{"formula": "Sr3Sc2O5Te", "sg": "P4/mmm, tetragonal", "case": "N_Te", "xc": "ML-r2SCAN with HSE06 band edges", "remark": "further charges may be stable", "transition level above valence band (0/-1) [eV]": 1.08}
{"formula": "Sn2(SO4)3", "sg": "P-1, triclinic", "case": "C_O", "xc": "ML-r2SCAN+rVV10 with HSE06 band edges", "remark": "further charges may be stable", "transition level above valence band (0/-1) [eV]": 2.35}
{"formula": "YPtSb", "sg": "F-43m", "case": "Sn on Sb's site", "xc": "ML-r2SCAN with HSE06 band edges", "remark": "further charges may be stable", "transition level above valence band (0/-1) [eV]": 0.01}
{"formula": "CaY2ZrO6", "sg": "R3, rhombohedral", "case": "Nb_Zr", "xc": "ML-r2SCAN with HSE06 band edges", "remark": "further charges may be stable", "transition level above valence band (0/-1) [eV]": 5.02}
{"formula": "CuBTe2", "sg": "I-42d, tetragonal", "case": "Si_B", "xc": "ML-r2SCAN+rVV10 with HSE06 band edges", "remark": "further charges may be stable", "transition level above valence band (0/-1) [eV]": 1.04}
{"formula": "BaGe2As2", "sg": "P4_2mc, tetragonal", "case": "Sn_As", "xc": "ML-HSE06", "remark": "further charges may be stable", "transition level above valence band (0/-1) [eV]": 0.29}
{"formula": "SiC", "sg": "F-43m, cubic", "case": "Al_C", "xc": "ML-r2SCAN with HSE06 band edges", "remark": "further charges may be stable", "transition level above valence band (0/-1) [eV]": 1.92}
{"formula": "MgVN2", "sg": "P2/c, monoclinic", "case": "Vac_Mg", "xc": "ML-HSE06", "remark": "further charges may be stable", "transition level above valence band (0/-1) [eV]": 0.12}
{"formula": "HfSe2", "sg": "P-3m1, trigonal", "case": "Al_Hf", "xc": "ML-r2SCAN+rVV10 with HSE06 band edges", "remark": "further charges may be stable", "transition level above valence band (0/-1) [eV]": 0.01}
{"formula": "Sr3AlAs3", "sg": "Cmce, orthorhombic", "case": "Ti_Al", "xc": "ML-r2SCAN+rVV10 with HSE06 band edges", "remark": "further charges may be stable", "transition level above valence band (0/-1) [eV]": 1.55}
{"formula": "CaSnN2", "sg": "I-42d, tetragonal", "case": "Eu_Ca", "xc": "ML-DD-RSH-CAM", "remark": "further charges may be stable", "transition level above valence band (0/-1) [eV]": 3.04}
{"formula": "InGaP2", "sg": "P-4m2", "case": "Sn on In's site", "xc": "ML-r2SCAN with HSE06 band edges", "remark": "further charges may be stable", "transition level above valence band (0/-1) [eV]": 1.88}